crystal  theory  remark  result
gallium antimonide/InGaP (In content 37.5%) heterojunction, (001) orientation, at the in-plane lattice constant of In₀.₃₇₅Al₀.₆₂₅As  ML-HSE06 with spin–orbit coupling  this method failed a lab check  valence-band offset (GaSb minus In₀.₃₇₅Ga₀.₆₂₅P) 1.2 eV
In₀.₃₇₅Al₀.₆₂₅As₀.₇₅P₀.₂₅/AlGaAs (Al content 62.5%) heterojunction, (001) orientation, at the in-plane lattice constant of GaAs  ML-HSE06 with spin–orbit coupling  this method failed a lab check  valence-band offset (In₀.₃₇₅Al₀.₆₂₅As₀.₇₅P₀.₂₅ minus Al₀.₆₂₅Ga₀.₃₇₅As) 0.0 eV
AlAsSb (Sb content 25%)/SiGe (Ge content 28.125%) heterojunction, (001) orientation, at the in-plane lattice constant of Si₀.₀₃Ge₀.₉₇  ML-HSE06 with spin–orbit coupling  this method failed a lab check  valence-band offset (AlAs₀.₇₅Sb₀.₂₅ minus Si₀.₇₁₈₇₅Ge₀.₂₈₁₂₅) -0.2 eV
InGaP (In content 50%)/AlGaAs (Al content 87.5%) heterojunction, (110) orientation, at the in-plane lattice constant of GaAs  ML-HSE06 with spin–orbit coupling  this method failed a lab check  valence-band offset (In₀.₅Ga₀.₅P minus Al₀.₈₇₅Ga₀.₁₂₅As) 0.0 eV
indium phosphide/In₀.₆₈₇₅Al₀.₁₂₅Ga₀.₁₈₇₅As heterojunction, (001) orientation, at the in-plane lattice constant of In₀.₆₂₅Al₀.₃₇₅As  ML-HSE06 with spin–orbit coupling  this method failed a lab check  valence-band offset (InP minus In₀.₆₈₇₅Al₀.₁₂₅Ga₀.₁₈₇₅As) -0.4 eV
In₀.₂₅Al₀.₇₅As₀.₆₂₅Sb₀.₃₇₅/gallium antimonide heterojunction, (110) orientation, at the in-plane lattice constant of GaSb  ML-HSE06 with spin–orbit coupling  this method failed a lab check  valence-band offset (In₀.₂₅Al₀.₇₅As₀.₆₂₅Sb₀.₃₇₅ minus GaSb) -0.6 eV
HgCdTe (Hg content 43.75%)/CdSeTe (Te content 50%) heterojunction, (001) orientation, at the in-plane lattice constant of CdTe  ML-HSE06 with spin–orbit coupling  this method failed a lab check  valence-band offset (Hg₀.₄₃₇₅Cd₀.₅₆₂₅Te minus CdSe₀.₅Te₀.₅) 0.4 eV
GaAsSb (Sb content 93.75%)/Al₀.₁₂₅Ga₀.₈₇₅As₀.₉₃₇₅Sb₀.₀₆₂₅ heterojunction, (001) orientation, at the in-plane lattice constant of InP  ML-HSE06 with spin–orbit coupling  this method failed a lab check  valence-band offset (GaAs₀.₀₆₂₅Sb₀.₉₃₇₅ minus Al₀.₁₂₅Ga₀.₈₇₅As₀.₉₃₇₅Sb₀.₀₆₂₅) 0.6 eV
gallium arsenide/indium arsenide heterojunction, (001) orientation, at the in-plane lattice constant of Zn₀.₅₆₂₅Cd₀.₄₃₇₅S  ML-HSE06 with spin–orbit coupling  this method failed a lab check  valence-band offset (GaAs minus InAs) -0.4 eV
AlGaP (Al content 12.5%)/AlAsP (P content 87.5%) heterojunction, (110) orientation, at the in-plane lattice constant of GaAs  ML-HSE06 with spin–orbit coupling  this method failed a lab check  valence-band offset (Al₀.₁₂₅Ga₀.₈₇₅P minus AlAs₀.₁₂₅P₀.₈₇₅) 0.5 eV
InAlAs (In content 18.75%)/Al₀.₇₅Ga₀.₂₅As₀.₆₂₅P₀.₃₇₅ heterojunction, (001) orientation, at the in-plane lattice constant of GaAs  ML-HSE06 with spin–orbit coupling  this method failed a lab check  valence-band offset (In₀.₁₈₇₅Al₀.₈₁₂₅As minus Al₀.₇₅Ga₀.₂₅As₀.₆₂₅P₀.₃₇₅) 0.2 eV
In₀.₅Al₀.₂₅Ga₀.₂₅P/AlAsSb (Sb content 18.75%) heterojunction, (001) orientation, at the in-plane lattice constant of GaAs₀.₉₃₇₅Sb₀.₀₆₂₅  ML-HSE06 with spin–orbit coupling  this method failed a lab check  valence-band offset (In₀.₅Al₀.₂₅Ga₀.₂₅P minus AlAs₀.₈₁₂₅Sb₀.₁₈₇₅) -0.4 eV